Estimates for ideal, clean interfaces

Compound  Theory  Remark  Work of separation [J/m²]
film of P6₃/mmc Zr(101̄1) on Fm3̄m Cu(111)  ML-estimated r2SCAN+rVV10  -  3.55
film of Pnma YAlO₃(100) on Pnma YF₃(010)  ML-estimated r2SCAN+rVV10  -  1.46
film of P6₃mc CdBr₂(0001) on P6₃/mmc MoSe₂(0001)  ML-estimated r2SCAN+rVV10  -  0.25
film of Fm3̄m Al(110) on P6₃/mmc NbSe₂(0001)  ML-estimated r2SCAN+rVV10  -  1.11
film of P6̄m2 WC(101̄0) on Fd3̄m Ti₂C(100)  ML-estimated r2SCAN+rVV10  -  4.28
P63/mmc Be(0001) on Pm-3m HoRh(111)  ML-estimated r2SCAN+rVV10  -  3.21
film of Pm3̄m HfIr₃(110) on Cmcm Sr₂Ta₂O₇(010)  ML-estimated r2SCAN+rVV10  this method failed a lab check: work of separation  1.74
film of I4/mmm WSi₂(001) on P6₃/mmc Co(101̄1)  ML-estimated r2SCAN+rVV10  -  4.5
Be(0001)–Li₃PO₄(010) (lithiophosphate structure) interface  ML-estimated r2SCAN+rVV10  this method failed a lab check: a work of adhesion's change between two substrates  0.66
CuZn(110)–La-terminated La₂SiO₅(010) (X1 oxyorthosilicate structure) interface  ML-estimated r2SCAN+rVV10  this method failed a lab check: a work of adhesion's change between two substrates  0.88
film of Fm3̄m SnTe(100) on P4/nmm PbClF(001)  ML-estimated r2SCAN+rVV10  -  0.24
film of I4/mcm Ta₅Si₃(110) on P3̄m1 Ti₂O(0001)  ML-estimated r2SCAN+rVV10  -  4.96
Ba(110)–Nb-terminated Nb₂AlC(0001) (211 MAX structure) interface  ML-estimated r2SCAN+rVV10  this method has passed no lab check, and failed one on pairs that react  2.03
film of P6̄2m Yb₃Si₅(101̄1) on C2/m As₂Te₃(201)  ML-estimated r2SCAN+rVV10  this method failed a lab check: work of separation  1.15
Pm-3m HoTl(100) on Fm-3m YB12(100)  ML-estimated r2SCAN+rVV10  -  3.6
P63/mmc Os(10-11) on I4/mcm CuAl2(110)  ML-estimated r2SCAN+rVV10  -  4.82
film of Pm3̄m LaSn₃(110) on P2₁/m Nb₂Se₃(101̄)  ML-estimated r2SCAN+rVV10  -  1
P63/mmc Tc(10-11) on P42/mnm MoO2(101)  ML-estimated r2SCAN+rVV10  -  3.36
film of P6₃/mmc Ti₂AlN(0001) on I4/mcm Nb₅Ge₃(101)  ML-estimated r2SCAN+rVV10  -  4.71
V(110)–SiO₂(100) (rutile structure) interface  ML-estimated r2SCAN+rVV10  this method failed a lab check: a work of adhesion's change between two substrates  1.69
Cmcm Nb2B3(111) on P-3m1 MgBr2(0001)  ML-estimated r2SCAN+rVV10  this method failed a lab check: work of separation  0.39
film of C2/m TiO(201̄) on Pm3̄m SrZrO₃(100)  ML-estimated r2SCAN+rVV10  this method failed a lab check: work of separation  2.32
Fm-3m Au(110) on P63/mmc K3Bi(10-10)  ML-estimated r2SCAN+rVV10  this method failed a lab check: work of separation  1.22
film of Fm3̄m NbN(100) on R3̄m BaNiF₆(101̄0)  ML-estimated r2SCAN+rVV10  this method failed a lab check: work of separation  2.85
film of P4₁2₁2 SiO₂(101) on I4̄2d ZnGeP₂(110)  ML-estimated r2SCAN+rVV10  -  1.71
film of Fm3̄m Th(100) on Im3̄m V(100)  ML-estimated r2SCAN+rVV10  -  2.67
P4/mmm MnIr(110) on I41/amd YSi2(103)  ML-estimated r2SCAN+rVV10  -  4.03
film of I4̄2d CuInSe₂(110) on Pm3̄m Ca₃PN(110)  ML-estimated r2SCAN+rVV10  -  1.02
Pnma Pt2Ge3(100) on I-42d AgGaTe2(110)  ML-estimated r2SCAN+rVV10  this method failed a lab check: work of separation  1.46
film of P4/mmm CoPt(100) on Fm3̄m ZrB₁₂(100)  ML-estimated r2SCAN+rVV10  -  4.5
Fm-3m ScS(100) on P4/nmm BiOI(001)  ML-estimated r2SCAN+rVV10  this method failed a lab check: work of separation  0.43
film of I4/m Ti₄O₅(101) on R3̄m NaYS₂(0001)  ML-estimated r2SCAN+rVV10  this method failed a lab check: work of separation  1.04